Surrogate-model predictions

With ML-estimated r2SCAN+rVV10, we obtain for P42/mnm TaO2(110) on P42/nmc ZrO2(001) (remark: this method failed a lab check: work of separation) a work of separation W_sep of 1.9 J m⁻².

With ML-estimated r2SCAN+rVV10, we obtain for defect chalcopyrite ZnIn2Te4(100) on a cubic antiperovskite Na3OCl(100) substrate a work of separation W_sep of 0.4 J m⁻².